Surrogate-model predictions

We ran ML-r²SCAN+rVV10 on InAs(110) deposited on CdSnAs2(101) and found that its work of separation is 0.7 J/m².
When Sr3BiN(110) deposited on CdTe(110) is calculated with ML-r²SCAN+rVV10, the work of separation is 0.8 J/m².
When Gd2BiO2(101) deposited on Bi2Te2S(0001) is calculated with ML-r²SCAN+rVV10 (remark: this method failed a lab check: work of separation), the work of separation is 0.5 J/m².
When NiAl(110) deposited on MoP(0001) is calculated with ML-r²SCAN+rVV10, the work of separation is 4.3 J/m².
When Sr(001) on a N-terminated tungsten carbide-type TaN(10−12) substrate is calculated with ML-r²SCAN+rVV10 (remark: this method has passed no lab check, and failed one on pairs that react), the work of separation is 2 J/m².
When NdHg(111) deposited on FePt(001) is calculated with ML-r²SCAN+rVV10, the work of separation is 3.3 J/m².
We ran ML-r²SCAN+rVV10 on Re(0001) on a B-terminated TiB2(0001) substrate (remark: this method has passed no lab check, and failed one on pairs that react) and found that its work of separation is 5.5 J/m².
We ran ML-r²SCAN+rVV10 on P4/nmm ZrSiS(001) on Pnma CuSbS2(001) (remark: this method failed a lab check: work of separation) and found that its work of separation is 0.4 J/m².
We ran ML-r²SCAN+rVV10 on Hf2Si(101) deposited on InGaO3(0001) (remark: this method failed a lab check: work of separation) and found that its work of separation is 2.8 J/m².
We ran ML-r²SCAN+rVV10 on Be(0001) on a Sr-terminated SrZrO3(101) substrate (remark: this method failed a lab check: a work of adhesion's change between two substrates) and found that its work of separation is 1 J/m².
We ran ML-r²SCAN+rVV10 on FeNi(100) deposited on Si(100) (remark: this method failed a lab check: work of separation) and found that its work of separation is 3.7 J/m².
When La3TaO7(001) deposited on Na3OCl(110) is calculated with ML-r²SCAN+rVV10, the work of separation is 1 J/m².